Properties predicted by machine learning for known or invented materials (not calculations):

IrCuLaSi2 (I-4m2, no. 119) by ML-r²SCAN → permittivity at 633 nm (ε1) -2
Au3Zn2Nb25Ta10 (R3, no. 146) by ML-r²SCAN (remark: probably metallic, and in good metals electrons carry most of the heat) → minimum lattice thermal conductivity 0.75 W/(m K)
ZrLaAsO6 (P-31c, no. 163) by ML-HSE06 → refractive index 1.9
AlGa2NdS6 (C2/c, no. 15) by ML-r²SCAN → bulk over shear modulus 2.5
CrO3 (Ama2) by ML-r²SCAN → cohesive energy 4.6 eV/atom
AgNi4Cu (F-43m, no. 216) by ML-r²SCAN → Curie Weiss temperature 362 K
InSr2O3Br (P4/nmm, no. 129) by ML-r²SCAN → ionic permittivity 13
Al8V (P21/c) by ML-r²SCAN → lead of parallel spins over the best other order -36 meV per magnetic atom
InTiBiO6 (P-31c, no. 163) by ML-r2SCAN+U → Debye temperature 467 K
GaAu3BaS4 (P2_1/c, no. 14), fluorine substituting for sulfur by ML-r2SCAN with HSE06 band edges (remark: further charges may be stable) → transition level below conduction band (+1/0) 1.0 eV
La3ONSe2 (C2/m, no. 12) by ML-r²SCAN → electron Frohlich coupling 2.4
GaCrMgO4 (Imma, no. 74) by ML-r2SCAN+U and HSE06 → total infrared intensity 4498 km/mol
Mo12FePr4 (P222_1, no. 17) by ML-r²SCAN → reflectance (450 nm) 59 %
BaPd5Se (P1, no. 1) by ML-r²SCAN → states at the Fermi level 0.43 per eV per atom
SrCu2Ge2O7 (Pnma) by ML-r²SCAN → Curie Weiss temperature -145 K
Bi2Eu3Sb (P6_3/mcm, no. 193) by ML-r2SCAN+rVV10 → hydrostatic bulk modulus 39 GPa